CuAu(101)/CaO(110) by ML-r²SCAN+rVV10 (remark: this method failed a lab check) -> work of adhesion Wad (at most 2γ_metal) 1.40 J/m2
Mo(110) on YTaO4(010) (M′-fergusonite structure) by ML-r²SCAN+rVV10 (remark: this method failed a lab check) -> work of adhesion Wad (at most 2γ_metal) 1.35 J/m2
Na(110)/Li-terminated LiAlO₂(101) by ML-r²SCAN+rVV10 (remark: this method failed a lab check) -> work of adhesion Wad (at most 2γ_metal) 0.380 J/m2
Ru(0001)/HfSi(111) by ML-r²SCAN+rVV10 (remark: this method failed a lab check) -> work of adhesion Wad (at most 2γ_metal) 4.45 J/m2
NiAl(110)/B-terminated AlB₂(0001) by ML-r²SCAN+rVV10 (remark: this method failed a lab check) -> work of adhesion Wad (at most 2γ_metal) 3.06 J/m2
Os(0001)/VSi-terminated V₃Si(001) by ML-r²SCAN+rVV10 (remark: this method failed a lab check) -> work of adhesion Wad (at most 2γ_metal) 5.2 J/m2
Ba(110)/MoC(101̄1) by ML-r²SCAN+rVV10 (remark: this method failed a lab check) -> work of adhesion Wad (at most 2γ_metal) 0.78 J/m2
Tl(0001)/Si-terminated Ti₃SiC₂(0001) by ML-r²SCAN+rVV10 (remark: this method failed a lab check) -> work of adhesion Wad (at most 2γ_metal) 0.93 J/m2
Pb(111) on ZnAl2O4(001) (spinel structure) by ML-r²SCAN+rVV10 (remark: this method failed a lab check) -> work of adhesion Wad (at most 2γ_metal) 0.433 J/m2
Cr(110)/LiF(110) by ML-r²SCAN+rVV10 (remark: this method failed a lab check) -> work of adhesion Wad (at most 2γ_metal) 0.74 J/m2
Fe(110)/PbF₂(111) by ML-r²SCAN+rVV10 (remark: this method failed a lab check) -> work of adhesion Wad (at most 2γ_metal) 0.99 J/m2
Ir(111)/Sr-terminated SrVO₃(001) by ML-r²SCAN+rVV10 (remark: this method failed a lab check) -> work of adhesion Wad (at most 2γ_metal) 1.31 J/m2
Bi(0001)/WB(110) by ML-r²SCAN+rVV10 (remark: this method failed a lab check) -> work of adhesion Wad (at most 2γ_metal) 0.62 J/m2
Ag(001)/C-terminated Ti₃AlC(001) by ML-r²SCAN+rVV10 (remark: this method failed a lab check) -> work of adhesion Wad (at most 2γ_metal) 2.03 J/m2
La(001)/WO₃(1̄01) by ML-r²SCAN+rVV10 (remark: this method failed a lab check) -> work of adhesion Wad (at most 2γ_metal) 1.57 J/m2
Ir(111)/B-terminated TiB₂(0001) by ML-r²SCAN+rVV10 (remark: this method failed a lab check) -> work of adhesion Wad (at most 2γ_metal) 4.82 J/m2
V(110)/YAlO₃(100) by ML-r²SCAN+rVV10 (remark: this method failed a lab check) -> work of adhesion Wad (at most 2γ_metal) 2.35 J/m2
Ag(001)/MgB₂(101̄1) by ML-r²SCAN+rVV10 (remark: this method failed a lab check) -> work of adhesion Wad (at most 2γ_metal) 2.01 J/m2
Bi(0001)/LiTaO₃(101̄0) by ML-r²SCAN+rVV10 (remark: this method failed a lab check) -> work of adhesion Wad (at most 2γ_metal) 0.321 J/m2
Ba(110)/AlPO₄(101̄2) by ML-r²SCAN+rVV10 (remark: this method failed a lab check) -> work of adhesion Wad (at most 2γ_metal) 0.67 J/m2
Ag(111)/CaMoO₄(112) by ML-r²SCAN+rVV10 (remark: this method failed a lab check) -> work of adhesion Wad (at most 2γ_metal) 0.55 J/m2
Mg(0001)/WSi₂(110) by ML-r²SCAN+rVV10 (remark: this method failed a lab check) -> work of adhesion Wad (at most 2γ_metal) 1.32 J/m2
Co(0001)/B-terminated VB₂(0001) by ML-r²SCAN+rVV10 (remark: this method failed a lab check) -> work of adhesion Wad (at most 2γ_metal) 4.50 J/m2
K(110)/SnO2-terminated BaSnO₃(001) by ML-r²SCAN+rVV10 (remark: this method failed a lab check) -> work of adhesion Wad (at most 2γ_metal) 0.314 J/m2
TiAl(101)/MgB₂(101̄1) by ML-r²SCAN+rVV10 (remark: this method failed a lab check) -> work of adhesion Wad (at most 2γ_metal) 3.09 J/m2
La(111)/Pb-terminated PbTiO₃(100) by ML-r²SCAN+rVV10 (remark: this method failed a lab check) -> work of adhesion Wad (at most 2γ_metal) 1.28 J/m2
Pt(111) on Ti-ended Ti3SiC2(0001) (312 MAX structure) by ML-r²SCAN+rVV10 (remark: this method failed a lab check) -> work of adhesion Wad (at most 2γ_metal) 4.23 J/m2
Cr(110)/HfSi₂(101) by ML-r²SCAN+rVV10 (remark: this method failed a lab check) -> work of adhesion Wad (at most 2γ_metal) 3.71 J/m2
Cu(111)/Mo₂C(101) by ML-r²SCAN+rVV10 (remark: this method failed a lab check) -> work of adhesion Wad (at most 2γ_metal) 3.30 J/m2
Sb(0001)/NbSi₂(112̄1) by ML-r²SCAN+rVV10 (remark: this method failed a lab check) -> work of adhesion Wad (at most 2γ_metal) 0.60 J/m2
RuAl(110)/CeO₂(111) by ML-r²SCAN+rVV10 (remark: this method failed a lab check) -> work of adhesion Wad (at most 2γ_metal) 1.86 J/m2
CuZn(110)/Mo₂N(001) by ML-r²SCAN+rVV10 (remark: this method failed a lab check) -> work of adhesion Wad (at most 2γ_metal) 2.83 J/m2